{"formula": "amorphous As85B15 oxide", "xc": "ML-r2SCAN with HSE06's shift", "remark": "a learned potential made the glass; this method failed a lab check", "estimated Tauc gap [eV]": 4.55}